Machine-learning estimates, not calculations

compound, functional, remark, work of separation [J/m²]
Al(111) on Hf-ended SrHfO3(101) (orthorhombic perovskite structure), surrogate r2SCAN+rVV10, this method failed a lab check: a work of adhesion's change between two substrates, 1.3
PaIr3(100) [Pm-3m] grown on GeTe(110) [Fm-3m], surrogate r2SCAN+rVV10, this method failed a lab check: work of separation, 3.2
LaCuO3(01-12) [R-3c] grown on V3B2(201) [P4/mbm], surrogate r2SCAN+rVV10, -, 6.4
Pt(001) on a KTaO3(110) substrate, surrogate r2SCAN+rVV10, this method failed a lab check: a work of adhesion's change between two substrates, 1.1
F-43m LuNiSb(110) on Pnma GeSe(001), surrogate r2SCAN+rVV10, -, 1.2
Cmcm Fe3Al2Si4(021) on Pm-3m NdCd(110), surrogate r2SCAN+rVV10, -, 2.6
Ca(001) on a W2C(101) substrate, surrogate r2SCAN+rVV10, "this method has passed no lab check, and failed one on pairs that react", 2.3
VTc(110) [Pm-3m] grown on InSb(100) [F-43m], surrogate r2SCAN+rVV10, this method failed a lab check: work of separation, 2.5
TiRu(110) [Pm-3m] grown on Ru(0001) [P6_3/mmc], surrogate r2SCAN+rVV10, -, 5.2
Sr2GeSe4(100) [Ama2] grown on YAlO3(001) [Pnma], surrogate r2SCAN+rVV10, -, 0.7
ZrB12(100) [Fm-3m] grown on CaO(100) [Fm-3m], surrogate r2SCAN+rVV10, this method failed a lab check: work of separation, 1.3
Pm-3m YbPd(111) on P6222 TaGe2(10-11), surrogate r2SCAN+rVV10, -, 3.1